an In0.75Al0.25P0.8125Sb0.1875/germanium heterostructure, strained to Ge (001) was studied in ML-HSE06+SOC (remark: this method failed a lab check), where its conduction band offset of the second layer with respect to the first layer equals -0.14 eV.
Within ML-r2SCAN meta-GGA, triclinic Ti4Tl2O9 [P-1] is found to have a high-frequency dielectric constant of 4.97.